Estimated by a model fitted to DFT

compound  space group  system  functional  result
θ-Al2O3  C2/m  La-on-Al substitution in the first coordination shell of Ga on the Al sublattice  ML-predicted HSE06  complex binding energy for total charge +1 0.09 eV
bixbyite In2O3  Ia-3  Mg on the In sublattice and the Re-on-In substitution side by side  estimated HSE06  binding energy with the Fermi level at the host's own trapped hole's level 0.68 eV
wurtzite GaN  -  nearest-neighbour configuration of an extra Ga atom between lattice sites and a single Cl interstitial  ML-predicted HSE06  binding energy (attraction positive) for Cl_i(+1) + Ga_i(+1) → Cl_i–Ga_i(+2) 1.22 eV
monoclinic ZrO2  -  tin on the zirconium site beside iron on the zirconium site  surrogate HSE06  complex binding energy, Fe_Zr(-2) + Sn_Zr(-2) → Fe_Zr–Sn_Zr(-4) -0.49 eV
zinc-blende GaAs  F-43m  Sn on the Ga site beside In replacing a Ga atom  ML-estimated HSE06  stabilization energy of the pair in In_Ga(0) + Sn_Ga(+1) → In_Ga–Sn_Ga(+1) -0.02 eV
monoclinic HfO2  -  Ta_Hf-W_Hf pair  ML-predicted HSE06  binding energy associated with Ta_Hf(-1) + W_Hf(-1) + e⁻ → Ta_Hf–W_Hf(-3) 0.18 eV
Si  -  complex formed by P at a substitutional site and a vanadium interstitial  estimated HSE06  binding energy E_b (energy cost of separating the pair) for Fermi level at the valence band maximum -0.73 eV
4H-SiC  P63mc  S on the C sublattice in the first coordination shell of one Y atom in place of a host C atom  ML-HSE06  binding energy (positive if they attract) (S_C(+2) + Y_C(-1) → S_C–Y_C(+1)) 1.03 eV
α-quartz SiO2  -  Hf on the Si sublattice immediately neighbouring interstitial N  surrogate HSE06  binding energy (positive if they attract) (Hf_Si(0) + N_i(+2) → Hf_Si–N_i(+2)) 0.53 eV
β-Ga2O3  C2/m  nearest-neighbor pair of Re substituting for Ga and Fe in place of one Ga atom  estimated HSE06  complex binding energy for total charge +2 0.02 eV
α-quartz GeO2  -  N_O-P_O pair  ML-predicted HSE06  energy gain upon N_O(0) + P_O(+1) → N_O–P_O(+1) 2.1 eV
rock-salt MgO  -  nearest-neighbor pair of rhenium on the magnesium site and phosphorus at a magnesium site  ML-HSE06  binding energy associated with P_Mg(+3) + Re_Mg(+2) → P_Mg–Re_Mg(+5) -1.79 eV